Surrogate-model predictions for real and hypothetical materials (not simulated directly):

ML-DFT-r2SCAN gives K$_2$Rh$_2$O$_3$(O$_2$)$_4$·4H$_2$O (space group P$\bar{1}$, No. 2) a mean electron mass of 16.1 electron masses. ML-DFT-r2SCAN predicts that Li3Sn4HBrF13 (space group C2/c) has a mean electron mass of 1.65 electron masses. ML-DFT-r2SCAN gives CdSiO$_3$ (space group Pnma, No. 62) a mean electron mass of 0.34 electron masses. ML-DFT-r2SCAN gives Li$_6$Si$_2$O$_7$ (space group P2$_1$, No. 4) a mean electron mass of 0.62 electron masses. ML-DFT-r2SCAN predicts that Mn6AlF12 (space group R-3) has a mean electron mass of 0.58 electron masses. ML-r2SCAN+rVV10 gives NaNO$_3$ (space group Pnma, No. 62) a mean electron mass of 3.7 electron masses. ML-DFT-r2SCAN predicts that BaSrBiTaO$_6$ (space group Pc, No. 7) has a mean electron mass of 0.78 electron masses. ML-r2SCAN+rVV10 gives ZrTe2Se6 (space group C2/m) a mean electron mass of 0.31 electron masses. ML-DFT-r2SCAN predicts that ErBi$_2$O$_4$Cl (space group P4/mmm, No. 123) has a mean electron mass of 0.29 electron masses. ML-DFT-r2SCAN gives Y$_2$Cu$_2$O$_5$ (space group Pnma, No. 62) a mean electron mass of 6.5 electron masses. ML-r2SCAN+rVV10 predicts that CsHf$_2$Ti$_2$AgCl$_{18}$ (space group P2/c, No. 13) has a mean electron mass of 10.9 electron masses. ML-r2SCAN+U+rVV10 predicts that NaCaCrCl6 (space group R-3) has a mean electron mass of 10.4 electron masses. ML-r2SCAN+rVV10 predicts that La$_2$Ag$_3$ScTe$_6$ (space group C2/m, No. 12) has a mean electron mass of 0.86 electron masses. ML-r2SCAN+rVV10 gives C$_{11}$H$_{11}$IBr$_2$O$_2$ (space group P$\bar{4}$3m, No. 215) a mean electron mass of 5.2 electron masses. ML-r2SCAN+U gives LiCrV(P$_2$S$_7$)$_2$ (space group P$\bar{1}$, No. 2) a mean electron mass of 6.4 electron masses. ML-r2SCAN+rVV10 gives Te10H18O3 (space group P-1) a mean electron mass of 0.63 electron masses. ML-r2SCAN+rVV10 gives NaSbS2 (space group C2/c) a mean electron mass of 0.39 electron masses. ML-r2SCAN+rVV10 gives MgClF (space group P2$_1$/m, No. 11) a mean electron mass of 0.44 electron masses. ML-DFT-r2SCAN gives Ca$_2$Na$_2$F$_7$ (space group C2/m, No. 12) a mean electron mass of 13.2 electron masses. ML-r2SCAN+U predicts that MnGaGeO5 (space group Pnnm) has a mean electron mass of 3.3 electron masses. ML-r2SCAN+U+rVV10 predicts that Ag$_2$CoBr$_4$ (space group I$\bar{4}$2m, No. 121) has a mean electron mass of 1.20 electron masses. ML-r2SCAN+rVV10 predicts that Sr5Y6Sn2Se16 (space group P63mc) has a mean electron mass of 0.88 electron masses. ML-r2SCAN+rVV10 predicts that Tl$_2$OsBr$_6$ (space group Cmmm, No. 65) has a mean electron mass of 4.8 electron masses. ML-DFT-r2SCAN predicts that Cs7LiPdPt3F24 (space group Imma) has a mean electron mass of 12.0 electron masses. ML-r2SCAN+rVV10 predicts that C$_{12}$H$_8$Cl$_3$NO$_2$S (space group P$\bar{1}$, No. 2) has a mean electron mass of 7.3 electron masses. ML-DFT-r2SCAN predicts that Tl$_2$BaP$_2$O$_6$ (space group C2/m, No. 12) has a mean electron mass of 0.65 electron masses. ML-DFT-r2SCAN predicts that Ba$_2$CaV$_3$Ag$_3$O$_{12}$ (space group P2$_1$/m, No. 11) has a mean electron mass of 3.7 electron masses. ML-DFT-r2SCAN predicts that Mg$_2$YW$_2$O$_8$(AsO$_4$) (space group I4$_1$/a, No. 88) has a mean electron mass of 3.1 electron masses. ML-HSE06 with spin-orbit coupling where it matters, over all directions predicts that ZrGe$_2$O$_6$ (space group C2/c, No. 15) has a mean electron mass of 0.72 electron masses. ML-DFT-r2SCAN gives CsRb$_2$U$_2$OsO$_{12}$ (space group Pbcn, No. 60) a mean electron mass of 11.2 electron masses. ML-r2SCAN+rVV10 gives C$_6$H$_4$P$_2$Cl$_6$N$_2$S$_2$ (space group C2/c, No. 15) a mean electron mass of 5.1 electron masses. ML-r2SCAN+U+rVV10 predicts that C$_4$H$_8$N$_2$NiO$_6$ (space group P2$_1$/c, No. 14) has a mean electron mass of 11.0 electron masses.